1. Sr<sub>6</sub>GeO<sub>8</sub> (space group #225): ML-r2SCAN hole density of states mass 6.3 m_e
2. Be<sub>2</sub>PoTe (space group #115): ML-r2SCAN+rVV10 hole density of states mass 0.90 m_e